Properties predicted by machine learning (not simulated directly).

According to ML-r²SCAN, Ba3SrScRu2O10 (R-3c) has a static permittivity of 27.9.
According to ML-r²SCAN, Ni2Ta2O7 (C2/m, #12) has a static permittivity of 12.8.
According to ML-r²SCAN and r²SCAN+rVV10, GaAl3Te4 (P3m1) has a static permittivity of 9.0.
According to ML-r²SCAN and r²SCAN+rVV10, PtS3 (P21212) has a static permittivity of 10.2.
According to ML-r²SCAN and r²SCAN+rVV10, Na3H2I (Immm, #71) has a static permittivity of 6.9.
At the ML-r²SCANh level, CuCrHfS4 (P2, #3) shows a static permittivity of 16.5.
According to ML-r²SCAN and r²SCAN+rVV10, InAl2P3 (Cc) has a static permittivity of 10.5.
According to ML-r²SCAN, SrLiCaZn2N3 (P21/m, #11) has a static permittivity of 18.0.
According to ML-r²SCAN and r²SCAN+rVV10, Na2BiSbSe4 (P2/m, #10) has a static permittivity of 74.
At the ML-r²SCAN level, As8Os5Pd5S12 (C2, #5) shows a static permittivity of 21.2.
At the ML-HSE06 level, YHfSbO6 (P212121, #19) shows a static permittivity of 15.5.
According to ML-r²SCANh, Na5Nb5WO18 (P3, #143) has a static permittivity of 36.2.
According to ML-r²SCAN, SrZrB2S6 (R-3) has a static permittivity of 15.0.
At the ML-r²SCAN and r²SCAN+rVV10 level, CsDyZnTe3 (Cmcm, #63) shows a static permittivity of 11.5.
At the ML-r²SCAN+U, with HSE06's ε∞ level, Fe4Sc6O13 (Cm, #8) shows a static permittivity of 17.2.
At the ML-r²SCAN level, ScTaO4 (I-4m2) shows a static permittivity of 28.0.